Learned estimates of DFT results for possibly hypothetical materials (not calculations)

- osmium diboride on diamond (110): ML-r2SCAN with HSE06 band edges (remark: this method failed a lab check) n-type SBH 4.54 eV
- YIr3Si2 (P6/mmm): ML-DFT-r2SCAN rigidity modulus 127 GPa
- Sn3Se2I2 (C2/m): ML-r2SCAN+rVV10 effective hole mass 0.287 m_0
- orthorhombic tantalum(V) nitride (001) covered by tetragonal lanthanum copper oxyselenide (100): ML-r2SCAN+rVV10 (remark: this method failed a lab check) work of separation (WoS) 1.53 J/m²
- Fd-3m ScNi2(100) on Fm-3m CaF2(111): ML-r2SCAN+rVV10 with HSE06 band edges (remark: this method failed a lab check) n-type SBH 2.28 eV
- LaRh2In5 (Immm): ML-DFT-r2SCAN plasma energy ħω_p 4.28 eV
- Ge0.52Se0.41As0.07 glass: ML-r2SCAN with HSE06's shift (remark: a learned potential made the glass; this method failed a lab check) estimated Tauc bandgap E_g 0.66 eV
- Co2Cu3Pt (C2/m): ML-DFT-HSE06 estimated E_g 0.00 eV
- amorphous Si81Ca19 oxide: ML-r2SCAN+rVV10 (remark: a learned potential made the glass) energy of formation ΔE_f -3.05 eV atom⁻¹
- cubic cesium chloride (110)/cubic magnesium scandium sulfide (110) heterostructure: ML-r2SCAN+rVV10 with HSE06 band edges hole barrier from CsCl into MgSc2S4 -1.29 eV
- Sc3Fe2 (I4/mmm): ML-DFT-r2SCAN enthalpy of formation 0.06 eV atom⁻¹
- Sr4La4MgMn3Rh2O20 (Pc): ML-DFT-HSE06 high-frequency dielectric constant ε_∞ 6.30
- KBiO3 (P21/c), temperature: 300: ML-DFT-r2SCAN mean κ_lat at 300 K with no phonon–isotope scattering (r2SCAN phonon BTE) 1.62 W/m-K
- Rb2SeI4 (Im-3m): ML-r2SCAN+rVV10 effective hole mass 2.37 m_0
- CeSiS4 (C2): ML-DFT-r2SCAN estimated E_g 0.77 eV
- zinc oxide/In0.25Ga0.75N heterostructure, coherently strained to (10−10)-oriented GaN: ML-HSE06 + spin-orbit coupling (remark: this method failed a lab check) hole barrier from ZnO into In0.25Ga0.75N -0.16 eV